Within ML-HSE06, Zn2AlPTe2(110) in Cmc21 (from the bulk band edges) is found to have a VBM depth below vacuum of 5.65 eV.
Within ML-r²SCAN, Cs3NdGd2Zn3Te9 in P4mm is found to have a modulus of elasticity in shear of 14.4 GPa.
Within ML-r2SCAN+rVV10 with HSE06 band edges, t-ZrO2(101) covered by InGaO3(0001) is found to have a valence band discontinuity ΔEv (positive if higher in the film) of -0.17 eV.
Within ML-GGA-PBEsol, RbNaBe8O8F2 in I4/m is found to have a modulus of elasticity in shear of 65 GPa.
ordered Ba0.875Sr0.125TiO3 in I4mm was studied in ML-r²SCAN, where its ΔHf equals -3.44 eV atom⁻¹.
Within ML-r2SCAN+rVV10, Fm-3m AgBr(100) on Fm-3m LaSb(100) (remark: this method failed a lab check) is found to have an ideal work of separation of 1.00 J/m2.
ScTe in P63/mmc was studied in ML-r²SCAN, where its compression modulus equals 67 GPa.
Within ML-r²SCAN, Li3ScRh2O6 in C2/m (remark: without LO-TO splitting) is found to have a highest-frequency Γ mode without LO–TO splitting of 599 cm-1.
Within ML-HSE06, K3NaV2O7 in C2/m is found to have a high-frequency dielectric constant of 2.75.
Ca3Fe2O6(001) in I4/mmm was studied in ML-r2SCAN+rVV10, where its VBM depth below vacuum equals 4.32 eV.
the La4Ti3O12(10-14)/Ta2Ni(110) interface was studied in ML-r2SCAN+rVV10 (remark: this method failed a lab check), where its ideal work of separation equals 2.87 J/m2.
Rb2BaH4 in I-42d was studied in ML-r²SCAN, where its electronic dielectric permittivity εel (r2SCAN meta-GGA) equals 3.04.
Within ML-r2SCAN+U, MgZrTeO6 in P-31c (remark: without LO-TO splitting) is found to have a highest-frequency Γ mode without LO–TO splitting of 718 cm-1.
BaAlNb2N5 in P212121 was studied in ML-r²SCAN, where its ΔHf equals -1.24 eV atom⁻¹.
Within an ML model of a dielectric-dependent hybrid + spin-orbit coupling, the SrHf0.5Ti0.5O3/LaGaO3 interface grown on SrTiO3(001) (remark: this method failed a lab check) is found to have a valence band discontinuity ΔEv (positive if higher in the first layer) of -0.07 eV.
Within ML-r²SCAN, MgZn7BSe10 in P1 is found to have a direction-averaged phonon thermal conductivity of the isotopically pure crystal at room temperature from the Boltzmann transport equation with r2SCAN of 5.6 W m⁻¹ K⁻¹.